Surrogate-model predictions

Within surrogate HSE06, Ru atom at an interstitial site, q = +4 in SiC (4H) is found to have a migration barrier of 3.19 eV.